{"compound": "LaCuS2", "space_group": "P21/c, monoclinic", "system": "Co dopant on a Cu site, in the growth that favours it most", "method": "ML-r2SCAN with HSE06 band edges", "remark": "further charges may be stable", "formation energy with Fermi level in mid gap [eV]": 0.54}